Approximate values from a learned model for real and hypothetical materials (not simulated directly):

crystal & space group & system & method & remark & donor level (+/0) above E$_v$ [eV] \\
\hline
ordered Sn$_{0.5}$Ge$_{0.5}$O$_2$ & I4$_1$md & point defect F$_{\mathrm{O}}$ & ML-r²SCAN with HSE06 band edges & further charges may be stable & 3.03 \\
BeSnP2 & I-42d & Sn on P's site & ML-HSE06 & further charges may be stable & 0.31 \\
BiInSn$_2$O$_8$ & Immm & point defect V$_{\mathrm{O}}$ & ML-HSE06 & further charges may be stable & 1.32 \\
SrSnF$_6$ & R$\bar{3}$ & point defect V$_{\mathrm{F}}$ & ML-DD-RSH-CAM & further charges may be stable & 8.77 \\
RhGeTe & Pbca & point defect F$_{\mathrm{Te}}$ & ML-r²SCAN with HSE06 band edges & further charges may be stable & 0.46 \\
MgZrN$_2$ & I4$_1$/amd & point defect S$_{\mathrm{N}}$ & ML-r²SCAN with HSE06 band edges & further charges may be stable & 1.59 \\
Cu$_3$PSe$_4$ & I$\bar{4}$2m & point defect Mg$_{\mathrm{Cu}}$ & ML-r²SCAN with HSE06 band edges & further charges may be stable & 0.92 \\
MgMoTeO$_6$ & P2$_1$2$_1$2 & point defect N$_{\mathrm{O}}$ & ML-r²SCAN+rVV10 with HSE06 band edges & further charges may be stable & 1.23 \\
LiTiIO$_6$ & P$\bar{1}$ & point defect Hf$_{\mathrm{Ti}}$ & ML-r²SCAN with HSE06 band edges & further charges may be stable & 0.86 \\
Ag$_2$BeSnO$_4$ & P4/mmm & point defect Sn$_{\mathrm{Ag}}$ & ML-HSE06 & further charges may be stable & 1.56 \\
half-Heusler DyPtSb & - & point defect Sn$_{\mathrm{Sb}}$ & ML-DD-RSH-CAM & further charges may be stable; 4f levels left out & 0.01 \\
MgZnS2 & P-4m2 & V on Mg's site & ML-r²SCAN with HSE06 band edges & further charges may be stable & 2.27 \\